Surrogate-model predictions

At the surrogate HSE06 level, a nearest-neighbor pair of a missing aluminum atom and substitutional tin on the aluminum sublattice in wurtzite AlN (remark: shallow levels aren't counted) shows a transition level above valence band (+2/+1) of 0.22 eV.